Crystal & Symmetry & Theory & Energy separation to the next conduction band of the same spin [eV] \\
\hline
V2W3O12 & Pbcn & ML-r2SCAN+U & 0.01 \\
Ba6CeYS12 & F-43m & ML-r²SCAN & 0.02 \\
Ca6Mn2GeSb3O18 & C2/c & ML-r²SCAN & 0.58 \\
Tl4CeNp3S8 & R-3m & ML-r2SCAN+rVV10 & 0.02 \\
VBrF6 & P42/mcm & ML-r2SCAN+U & 0.01 \\
AgCr2TaF8 & I-4m2 & ML-r²SCAN & 0.30 \\
CuRuF6 & P-1 & ML-r²SCAN & 0.15 \\
C6H6BrNiNO3 & P-1 & ML-r2SCAN+rVV10 & 0.04 \\
LiLa2CrO6 & P-1 & ML-r2SCAN+U & 0.12 \\
MgMoF6 & R-3 & ML-r2SCAN+U & 2.63 \\
La2Cr3O12 & Fddd & ML-r²SCAN & 0.03 \\
K2Y2US6 & P-1 & ML-r2SCAN+rVV10 & 0.09 \\